Surrogate-model predictions

crystal; method; work of interfacial separation [J/m²]
cubic CoGa(110) on top of tetragonal Pd4Se(110); ML-predicted r²SCAN+rVV10; 3.29
P-43m Cu3VSe4(100) on P42/nmc HfO2(001); ML-predicted r²SCAN+rVV10; 0.68